Estimated by a model fitted to DFT

Formula & System & Theory & Remark & (2+/+) CTL above the VBM [eV] \\
\hline
wurtzite BeO & pair made of Ba replacing Be and a H interstitial & ML-HSE06 & shallow levels aren't counted & 0.55 \\